Formula	Symmetry	Case	Method	Remark	Result
InGa2SnPb2S6	Amm2	interstitial Ga, in the growth that favours it most	ML-r2SCAN with HSE06 band edges	further charges may be stable	formation energy with Fermi level in mid gap 1.45 eV
Rh2O3 (20-3) surface	C2/m, no. 12	-	ML-r2SCAN	-	surface energy 1.39 J/m2
tetragonal TiAl3(101)/rhombohedral Bi2Te3(0001)	-	-	ML-r2SCAN+rVV10 with HSE06 band edges	this method failed a lab check	electron barrier -0.61 eV
Ti0.6Y0.4O1.8/GaN	-	-	ML-r2SCAN with hybrid band edges	a learned potential made the glass; this method failed a lab check	electron barrier 0.94 eV
Zr–W–Y glass (72 at.% Zr, 20 at.% W and 8 at.% Y)	-	-	ML-r2SCAN	a learned potential made the glass	density 8.15 g/cm³
Na2CaBi2Nb4O15	Cmc21	-	ML-r2SCAN	-	hole mass 4.5 m_e
TaCuF8	P-1, no. 2	-	ML-r2SCAN and r2SCAN+rVV10	-	static dielectric constant 7.1
Mg(0001) in contact with Sr-terminated SrSnO3(010) (orthorhombic perovskite structure)	-	-	ML-r2SCAN+rVV10 with HSE06 band edges	-	electron barrier -0.12 eV
PbO	Pbcm, no. 57	iron dopant on a lead site (Fe_Pb)	an ML model of the study of a defect (r2SCAN+rVV10, against HSE06's band edges, with one trapped carrier's self-interaction removed)	further charges may be stable	defect's formation energy in mid-gap, under the growth that favours it 1.02 eV
Cu2La2Mg (310) surface	P4/mbm, no. 127	-	ML-r2SCAN	-	work function 3.05 eV
Cu2HfCs2Sb2P4Se15 (001) surface	P-42m, no. 111	-	an ML model of the study of adsorption in HSE06+D4 (starting from r2SCAN's structures)	-	adsorption energy of OH by HSE06+D4 1.02 eV
amorphous Si-Ti-O-N (cation ratio Si:Ti = 52:48, N/(N+O) = 0.16)	-	-	ML-r2SCAN+rVV10	a learned potential made the glass	formation energy -2.77 eV/atom